ML-estimated heat of formation [U0.5Ti2.5O6] = -3.3 eV/atom